Machine-learning estimates, not calculations

Formula & Functional & Remark & Work of separation W_sep [J/m^2] \\
\hline
orthorhombic IrSi(101) on cubic V3Si(100) & ML-estimated r2SCAN+rVV10 & - & 4.46 \\
cubic CsPbCl3(110) on orthorhombic LaAsTe(001) & ML-estimated r2SCAN+rVV10 & - & 0.68 \\
orthorhombic Ru2Si(010) on cubic LaPd3(110) & ML-estimated r2SCAN+rVV10 & - & 3.49 \\
orthorhombic Cu3Ge(001) on cubic C(111) & ML-estimated r2SCAN+rVV10 & this method failed a lab check: work of separation & 4.13 \\
cubic TmMg(110) on cubic PrMg(100) & ML-estimated r2SCAN+rVV10 & - & 1.71 \\
tetragonal HfH2(101) on hexagonal ZrB2(10-11) & ML-estimated r2SCAN+rVV10 & - & 3.03 \\
P-4m2 HgCdTe2(100) [zincblende (110)] on Pm-3m BaSnO3(110) & ML-estimated r2SCAN+rVV10 & - & 0.63 \\
monoclinic Hf2Te(100) on trigonal GeO2(10-10) & ML-estimated r2SCAN+rVV10 & this method failed a lab check: work of separation & 2.8 \\
Fm-3m TiN(100) on Fd-3m Ti2C(110) & ML-estimated r2SCAN+rVV10 & - & 2.25 \\
Fe(110) coating on ZnAl2O4(001) & ML-estimated r2SCAN+rVV10 & this method failed a lab check: a work of adhesion's change between two substrates & 1.35 \\
cubic BP(100) on tetragonal AgInSe2(101) & ML-estimated r2SCAN+rVV10 & - & 1.91 \\
orthorhombic Ni3B(001) on tetragonal Hf2Ge(101) & ML-estimated r2SCAN+rVV10 & - & 4.45 \\
orthorhombic NiSb2(010) on orthorhombic Sr2Sn(100) & ML-estimated r2SCAN+rVV10 & this method failed a lab check: work of separation & 1.51 \\
R-3m Ti8C5(01-12) on I41/amd Mo2N(001) & ML-estimated r2SCAN+rVV10 & - & 4.98 \\
cubic Mo3Si(110) on cubic YZn(110) & ML-estimated r2SCAN+rVV10 & - & 3.65 \\
R-3m Ti5Al2C3(0001) on Fd-3m ZnRh2O4(111) & ML-estimated r2SCAN+rVV10 & this method failed a lab check: work of separation & 4 \\